Surrogate-model predictions

monoclinic gallia, defect pair of a native gallium interstitial and germanium at the gallium position (Gaᵢ–Ge_Ga) by ML-estimated HSE06 hybrid DFT → binding energy of the complex for Ge_Ga• + Gaᵢ• + 2 e⁻ -> (Ge_Ga-Gaᵢ)× (positive means attraction) 0.22 eV